Surrogate-model predictions

surrogate r2SCAN+rVV10 run on P63/mmc WB2(0001) on I-42d CuGaS2(101) (remark: this method failed a lab check: work of separation) finished: work of separation = 2.7 J/m²
surrogate r2SCAN+rVV10 run on Ir3Si(110) deposited on ZrTe3(001) finished: work of separation = 2.04 J/m²
surrogate r2SCAN+rVV10 run on Mo3Ge(110) deposited on RuAl(110) finished: work of separation = 4.76 J/m²
surrogate r2SCAN+rVV10 run on NbAu2(11-20) deposited on Cu2ZnSiTe4(001) (remark: this method failed a lab check: work of separation) finished: work of separation = 1.63 J/m²
surrogate r2SCAN+rVV10 run on BaPd(111) deposited on Ba2ZnAs2(110) (remark: this method failed a lab check: work of separation) finished: work of separation = 0.77 J/m²
surrogate r2SCAN+rVV10 run on Pbam Ru5Si3(010) on R-3m AgScO2(01-12) (remark: this method failed a lab check: work of separation) finished: work of separation = 1.61 J/m²
surrogate r2SCAN+rVV10 run on Sr(001) coating on Pt-ended PtCoO2(0001) (delafossite type) (remark: this method has passed no lab check, and failed one on pairs that react) finished: work of separation = 3.33 J/m²
surrogate r2SCAN+rVV10 run on I4/mcm Zr2Ni(101) on P63/mmc Tl(0001) finished: work of separation = 1.99 J/m²
surrogate r2SCAN+rVV10 run on BaZrO3(100) deposited on KZnF3(100) finished: work of separation = 2.14 J/m²
surrogate r2SCAN+rVV10 run on LiCl(100) deposited on Sr2NBr(10-11) finished: work of separation = 0.38 J/m²
surrogate r2SCAN+rVV10 run on Ni(111) on TiO2-ended BaTiO3(001) (cubic perovskite structure) (remark: this method failed a lab check: a work of adhesion's change between two substrates) finished: work of separation = 1.8 J/m²
surrogate r2SCAN+rVV10 run on Cu(110) deposited on TiSe2(0001) finished: work of separation = 1.35 J/m²